Approximate values: calculated results with some random noise added.

We consider O vacancy in wurtzite BeO (P63mc) (remark: some electrons of v_O(-4) may be the host's own; v_O(-4) has rearranged away from the named sites; v_O(-4) may not be converged; the host may rearrange around v_O(-4)), for which the approximate r2SCAN metastable transition level above valence band (-3/-4) is 8.21 eV.
Approximate HSE06 | the Hf_Al–V_O center in theta-aluminum oxide (remark: Hf_Al–v_O(+3) has rearranged away from the named sites) | metastable transition level above valence band (+3/+2) | 3.26 eV
At the approximate HSE06 level, the metastable transition level above valence band (+2/+1) for the N_O–V_Ga center in β-gallium(III) oxide (remark: N_O–v_Ga(+1) can rearrange into a lower defect; N_O–v_Ga can rearrange into a lower defect) is about 1.69 eV.
For reference, the approximate r2SCAN metastable transition level above valence band (0/-1) for the La_Hf–Y_Zr center in ordered Hf0.5Zr0.5O2 (Pc, atomically ordered alloy) is -0.49 eV.
This section concerns the Ga_Hf–Sc_Hf center in ordered Hf0.5Zr0.5O2 (Pc, atomically ordered alloy), whose metastable transition level above valence band (-1/-2) in approximate r2SCAN is 0.71 eV.
Based on approximate r2SCAN, the metastable transition level above valence band (+2/+1) for interstitial Si in diamond cubic Si (Fd-3m) is estimated at about 0.71 eV.
For the F_O–Sr_Hf center in ferroelectric orthorhombic hafnia, we find the approximate HSE06 metastable transition level above valence band (-1/-2) to be about 6.3 eV.
This section concerns Ge on Si's site in beta-Si3N4 (P63/m), whose metastable transition level above valence band (0/-1) in approximate r2SCAN is 5.1 eV.
